Task: estimate the ML-r2SCAN result for Hf2Rh2Ni2InAl (#115).
Answer: heat of formation -0.71 eV per atom

Q: What does ML-r2SCAN give for Li10Ti4Nb3Fe9O32 (#12)?
A: The heat of formation is -2.39 eV per atom.

Q: What does ML-r2SCAN give for Sr7Ca7Sc2Al14In (#99)?
A: The heat of formation is -0.26 eV per atom.

Q: What does ML-r2SCAN+U give for Ni3(AsO4)2 (P-1)?
A: The heat of formation is -1.36 eV per atom.

Task: estimate the ML-r2SCAN result for CsY(CO3)2 (C2/c).
Answer: heat of formation -2.30 eV per atom

Q: What does ML-r2SCAN give for Hf6Zn6CuOsAu4 (#8)?
A: The heat of formation is -0.41 eV per atom.

Q: What does ML-r2SCAN give for Zr3Si4AsTe (Amm2)?
A: The heat of formation is -0.76 eV per atom.

Task: estimate the ML-r2SCAN+rVV10 result for zinc silicon diarsenide (ZnSiAs2) (#122).
Answer: heat of formation -0.26 eV per atom